# Learned estimates of DFT results (not first-principles results)

ML-r2SCAN+rVV10 run on Pnma Ni3B(011) on Pm-3m Ti3AlC(110), fit 2 finished: contact potential = 1.4 eV
ML-r2SCAN+rVV10 run on AuSn(10-10) [P63/mmc] deposited on TiSi2(001) [Fddd] finished: contact potential = 0.7 eV
ML-r2SCAN+rVV10 run on Pm-3m LaSn3(110) on Im-3m Ta(110) finished: contact potential = -0.9 eV
ML-r2SCAN+rVV10 run on ZrN(100) [Fm-3m] deposited on TiGe(100) [Fm-3m], lattice match 2 finished: contact potential = -2.2 eV
ML-r2SCAN+rVV10 run on Nb3B2(100) [P4/mbm] deposited on Nb3Se4(10-10) [P63/m] finished: contact potential = 0.0 eV
ML-r2SCAN+rVV10 run on PdSi(101) [Pnma] deposited on Ta2N(11-2-1) [P-31m] finished: contact potential = 0.7 eV
ML-r2SCAN+rVV10 run on Ir(110) [Fm-3m] deposited on W2C(101) [Pbcn] finished: contact potential = 0.7 eV
ML-r2SCAN+rVV10 run on NiMnSb(111) [F-43m] deposited on BaAg5(10-10) [P6/mmm] finished: contact potential = 0.1 eV
ML-r2SCAN+rVV10 run on Li(110) [Im-3m] deposited on Co(0001) [P63/mmc] finished: contact potential = -1.8 eV
ML-r2SCAN+rVV10 run on HfC(100) [Fm-3m] deposited on Sr(0001) [P63/mmc] finished: contact potential = 1.4 eV
ML-r2SCAN+rVV10 run on ZrSi2(010) [Cmcm] deposited on ThSe(100) [Fm-3m] finished: contact potential = 2.5 eV
ML-r2SCAN+rVV10 run on Cu3Au(111) [Pm-3m] deposited on HfW2(111) [Fd-3m] finished: contact potential = -0.1 eV
ML-r2SCAN+rVV10 run on NiSb2(101) [Pnnm] deposited on HfC(100) [Fm-3m] finished: contact potential = 0.5 eV
ML-r2SCAN+rVV10 run on NbTe2(20-1) [C2/m] deposited on W(110) [Im-3m], lattice match 3 finished: contact potential = 0.0 eV
ML-r2SCAN+rVV10 run on Rh2P(110) [Fm-3m] deposited on TiN(100) [Fm-3m] finished: contact potential = 2.1 eV
ML-r2SCAN+rVV10 run on Ti3AlN(110) [Pm-3m] deposited on PrCd(110) [Pm-3m] finished: contact potential = 0.1 eV
ML-r2SCAN+rVV10 run on DyH2(111) [Fm-3m] deposited on Ni3Sn4(100) [C2/m] finished: contact potential = -1.4 eV
ML-r2SCAN+rVV10 run on PtSi(100) [Pnma] deposited on PrB6(111) [Pm-3m] finished: contact potential = 1.1 eV
ML-r2SCAN+rVV10 run on SrSn(111) [Cmcm] deposited on ZrTe2(0001) [P-3m1] finished: contact potential = -1.6 eV
ML-r2SCAN+rVV10 run on Ni3Sn4(100) [C2/m] deposited on Cu3Si(001) [Pmmn], lattice match 3 finished: contact potential = -0.5 eV
ML-r2SCAN+rVV10 run on Pm-3m ZrRh3(100) on P-6m2 MoP(10-10) finished: contact potential = -0.6 eV
ML-r2SCAN+rVV10 run on ThN(100) [Fm-3m] deposited on V8N(210) [P42/mnm] finished: contact potential = -1.8 eV
ML-r2SCAN+rVV10 run on ZrRu(111) [Pm-3m] deposited on NbN(10-10) [P-6m2] finished: contact potential = -1.5 eV
ML-r2SCAN+rVV10 run on WP2(010) [Cmc21] deposited on LaNi2(110) [Fd-3m] finished: contact potential = 2.0 eV
ML-r2SCAN+rVV10 run on ScSb(100) [Fm-3m] deposited on IrO2(100) [P42/mnm] finished: contact potential = -2.0 eV
ML-r2SCAN+rVV10 run on VP(10-10) [P63/mmc] deposited on NbGa3(001) [I4/mmm] finished: contact potential = 0.4 eV
ML-r2SCAN+rVV10 run on TaGe2(0001) [P6222] deposited on HoHg(110) [Pm-3m] finished: contact potential = 0.7 eV
ML-r2SCAN+rVV10 run on CuS2(100) [Pa-3] deposited on TiSi(110) [Pnma] finished: contact potential = 1.2 eV
ML-r2SCAN+rVV10 run on Ti5Si3(10-10) [P63/mcm] deposited on Ta2Ni(110) [I4/mcm] finished: contact potential = -0.1 eV
ML-r2SCAN+rVV10 run on NbN(10-10) [P-6m2] deposited on BaAg2(011) [Imma] finished: contact potential = 3.2 eV
ML-r2SCAN+rVV10 run on Ti2O(01-11) [P-3m1] deposited on PtTe2(0001) [P-3m1] finished: contact potential = -0.9 eV
ML-r2SCAN+rVV10 run on Ni3Sn4(001) [C2/m] deposited on Ta2N(10-10) [P-31m] finished: contact potential = 0.2 eV